A fitted model's guesses for known or invented materials:

ML-r²SCAN+rVV10 run on amorphous Ge0.27Te0.15Se0.58 (remark: a learned potential made the glass) finished: Young's modulus = 15.1 GPa
ML-r2SCAN run on amorphous Fe69P23Si8 (remark: a learned potential made the glass; the modulus is about 15% above a fully relaxed glass's) finished: Young's modulus = 156 GPa
ML-r2SCAN run on amorphous Ti0.49Sn0.28Si0.09P0.14 (remark: a learned potential made the glass; the modulus is about 15% above a fully relaxed glass's) finished: Young's modulus = 97 GPa
ML-r²SCAN+rVV10 run on amorphous Hf80Y11Zr9 oxide (remark: a learned potential made the glass) finished: Young's modulus = 146 GPa
ML-r²SCAN+rVV10 run on amorphous La71Ta29 oxide (remark: a learned potential made the glass) finished: Young's modulus = 84 GPa
ML-r²SCAN+rVV10 run on amorphous La0.54Al0.27Zr0.19O1.595 (remark: a learned potential made the glass) finished: Young's modulus = 96 GPa
ML-r2SCAN run on amorphous Zr0.47Ti0.38Co0.15 (remark: a learned potential made the glass; the modulus is about 15% above a fully relaxed glass's) finished: Young's modulus = 74 GPa
ML-r2SCAN run on amorphous Ca59Zr16La13Mg12 (remark: a learned potential made the glass; the modulus is about 15% above a fully relaxed glass's) finished: Young's modulus = 21.7 GPa
ML-r²SCAN+rVV10 run on amorphous Ge0.41Te0.37S0.22 (remark: a learned potential made the glass) finished: Young's modulus = 24.9 GPa
ML-r²SCAN+rVV10 run on amorphous N-B-H-Si (31 at.% B, 30 at.% H and 5 at.% Si, balance N, mass density 1.649 g cm⁻³) (remark: a learned potential made the glass) finished: Young's modulus = 68 GPa
ML-r²SCAN+rVV10 run on amorphous Sn65In26Zn9 oxide (remark: a learned potential made the glass) finished: Young's modulus = 121 GPa
ML-r²SCAN+rVV10 run on amorphous Te0.66Ti0.34O2 (remark: a learned potential made the glass) finished: Young's modulus = 57 GPa
ML-r²SCAN+rVV10 run on amorphous B65Ti21Al14 oxide (remark: a learned potential made the glass) finished: Young's modulus = 54 GPa
ML-r2SCAN run on amorphous Fe0.48Co0.29B0.18P0.05 (remark: a learned potential made the glass; the modulus is about 15% above a fully relaxed glass's) finished: Young's modulus = 173 GPa
ML-r2SCAN run on amorphous Ga0.57Fe0.34P0.09 (remark: a learned potential made the glass; the modulus is about 15% above a fully relaxed glass's) finished: Young's modulus = 98 GPa
ML-r²SCAN+rVV10 run on amorphous SiAlBOxNy (Si:Al:B = 69:25:6, O:N = 70:30) (remark: a learned potential made the glass) finished: Young's modulus = 126 GPa
ML-r²SCAN+rVV10 run on amorphous Si–B–N (68 at.% Si, 19 at.% B and 13 at.% N, mass density 2.531 g cm⁻³) (remark: a learned potential made the glass) finished: Young's modulus = 145 GPa
ML-r²SCAN+rVV10 run on amorphous Ga0.53Sn0.47O1.735 (remark: a learned potential made the glass) finished: Young's modulus = 130 GPa
ML-r²SCAN+rVV10 run on amorphous Si0.49B0.47K0.04O1.705 (remark: a learned potential made the glass) finished: Young's modulus = 38.2 GPa
ML-r²SCAN+rVV10 run on amorphous La51Mo38Zr11 oxynitride with 25% N (remark: a learned potential made the glass) finished: Young's modulus = 82 GPa
ML-r²SCAN+rVV10 run on amorphous Si44Sb14Se42 (remark: a learned potential made the glass) finished: Young's modulus = 32.5 GPa
ML-r2SCAN run on amorphous Mo66La34 (remark: a learned potential made the glass; the modulus is about 15% above a fully relaxed glass's) finished: Young's modulus = 56 GPa
ML-r2SCAN run on amorphous Co0.69Zr0.17Si0.14 (remark: a learned potential made the glass; the modulus is about 15% above a fully relaxed glass's) finished: Young's modulus = 149 GPa
ML-r²SCAN+rVV10 run on amorphous Ge14Sn21Sb5Se60 (remark: a learned potential made the glass) finished: Young's modulus = 21.0 GPa